Estimates for ideal, clean interfaces

surrogate r2SCAN+rVV10 run on film of Pb2OClF(010) on BaS(100) finished: work of separation = 0.2 J/m²
surrogate r2SCAN+rVV10 run on film of ZrRu(110) on V2GaC(0001) finished: work of separation = 4.5 J/m²
surrogate r2SCAN+rVV10 run on film of RuAl(110) on Ni3Se2(01-12) finished: work of separation = 2.5 J/m²
surrogate r2SCAN+rVV10 run on film of Hf3Te2(001) on hexagonal NbN(10-11) finished: work of separation = 1.6 J/m²
surrogate r2SCAN+rVV10 run on P213 RhSi(111) on P-3m1 MgI2(0001) (remark: this method failed a lab check: work of separation) finished: work of separation = 0.5 J/m²
surrogate r2SCAN+rVV10 run on film of Zr2Si(101) on hexagonal CdS(10-10) (remark: this method failed a lab check: work of separation) finished: work of separation = 1.8 J/m²
surrogate r2SCAN+rVV10 run on Ba(110)/zircon-structured ZrSiO4(100) stack (remark: this method failed a lab check: a work of adhesion's change between two substrates) finished: work of separation = 1 J/m²
surrogate r2SCAN+rVV10 run on Im-3m Cr(100) on P63/mmc Ti3SiC2(0001) finished: work of separation = 4.7 J/m²
surrogate r2SCAN+rVV10 run on I4/mmm In(001) on Fm-3m LiF(100) (remark: this method failed a lab check: work of separation) finished: work of separation = 0.2 J/m²
surrogate r2SCAN+rVV10 run on film of ScGe(111) on NiSb(10-10) finished: work of separation = 1.2 J/m²
surrogate r2SCAN+rVV10 run on film of Cr3C2(101) on BaPdS2(110) (remark: this method failed a lab check: work of separation) finished: work of separation = 1.8 J/m²
surrogate r2SCAN+rVV10 run on Cmcm LaRh(001) on Fd-3m Si(100) (remark: this method failed a lab check: work of separation) finished: work of separation = 3.1 J/m²
surrogate r2SCAN+rVV10 run on film of B13C2(0001) on Pt3Ge(101) finished: work of separation = 4.1 J/m²
surrogate r2SCAN+rVV10 run on film of Ni3Ge(111) on PdCoO2(0001) finished: work of separation = 4.5 J/m²
surrogate r2SCAN+rVV10 run on film of Cd(0001) on cubic GaN(110) (remark: this method failed a lab check: work of separation) finished: work of separation = 1.1 J/m²
surrogate r2SCAN+rVV10 run on film of Mg(10-10) on BaZrO3(110) (remark: this method failed a lab check: work of separation) finished: work of separation = 1.1 J/m²
surrogate r2SCAN+rVV10 run on film of IrO2(100) on Nb2GaC(10-10) finished: work of separation = 3.2 J/m²
surrogate r2SCAN+rVV10 run on film of SrMg(110) on MgF2(100) (remark: this method failed a lab check: work of separation) finished: work of separation = 0.6 J/m²
surrogate r2SCAN+rVV10 run on Pm-3m MgAg(110) on P31c Si3N4(10-10) (remark: this method failed a lab check: work of separation) finished: work of separation = 2.2 J/m²
surrogate r2SCAN+rVV10 run on film of TbHg(110) on MoC(10-10) finished: work of separation = 3.4 J/m²
surrogate r2SCAN+rVV10 run on film of TmN(100) on RbLaO2(10-14) finished: work of separation = 0.7 J/m²
surrogate r2SCAN+rVV10 run on film of Ag(111) on CaH2(100) (remark: this method failed a lab check: work of separation) finished: work of separation = 1 J/m²
surrogate r2SCAN+rVV10 run on P21/c XeF4(10-2) on Cmc21 HfGeTe4(010) finished: work of separation = 0.3 J/m²
surrogate r2SCAN+rVV10 run on film of ScRh3(100) on ZrNi3(10-11) finished: work of separation = 4.8 J/m²